Properties predicted by machine learning for known or invented materials.

[ML-HSE06+SOC] GaAs0.5625Sb0.4375/Al0.125Ga0.875As on Ge(001) (remark: this method failed a lab check): electron barrier from the first layer into the second = -0.11 eV
[ML-r2SCAN] Ru4PtSb12 in #26: mean linear thermal expansion at 300 K = 8.1 ppm/K
[ML-r2SCAN] FeReSi in #6: phonon-limited resistivity at 300 K = 104 μΩ cm
[ML-r²SCAN+rVV10 with HSE06 band edges] Ti(0001) contact to monolayer PtS2 (remark: this method failed a lab check): electron barrier = 1.95 eV
[ML-r²SCAN+rVV10] SmAlSF4 in C2/m: hole mass = 1.36 m_e
[ML-HSE06] PdBaTeO6 in #149, (11-20) facet, from the bulk band edges: ionization energy = 7.93 eV
[ML-r²SCAN+rVV10] ordered In0.5Ga0.5AsS4 in #16: mean electron mass = 2.61 m_e
[ML-r²SCAN+rVV10 with HSE06 band edges] Ir(111) contact to monolayer GeS (remark: this method failed a lab check): electron barrier = 1.02 eV
[ML-r2SCAN] CuPt4Ti3 in #51, (111) facet: work function = 4.24 eV
[ML-r2SCAN] Ni2CaGe in #59, (001) facet: surface energy = 0.81 J/m2
[ML-r²SCAN+rVV10] Al3GaSe4I4 in Pmm2: energy of formation = -0.83 eV/atom
[ML-r²SCAN+rVV10] amorphous Ge–Te–S (28 at.% Ge, 12 at.% Te and 60 at.% S) (remark: a learned potential made the glass): density = 3.08 g/cm³